Wherever a method is named below, the value is a machine-learned estimate of what it would give, not a calculation or measurement. Some random noise has been added.

Note on the vacancy-dopant cluster CBi2V in silicon: total association energy (energy released when the vacancy and all dopants come together, all species neutral) with ML-HSE06 is 4.51 eV.
In ML-HSE06, the binding energy (drop in energy from two distant neutral defects to one neutral pair) associated with the first-neighbour pair formed by the O-on-Ge substitution and the Cu-on-Si substitution in SiGe, ordered as zinc blende (the real alloy is random) is about 1.4 eV.
For the binding energy (cost of moving the two defects far apart, all species neutral) of the Mo_i defect immediately neighbouring the Mn_i defect in zinc-blende AlAs, ML-HSE06 yields 1.2 eV.
For the nearest-neighbour configuration of Mn at a site normally held by La and an extra Fe atom between lattice sites in La2O3 (P-3m1) (remark: all defects neutral), we find the ML-HSE06 defect-defect binding energy to be about 2.79 eV.
